Estimates for ideal, clean interfaces

{"formula": "cubic TaN(100)/HfS2(0001) stack", "xc": "ML-predicted r2SCAN+rVV10", "remark": "this method failed a lab check: work of separation", "work of separation [J m-2]": 1.39}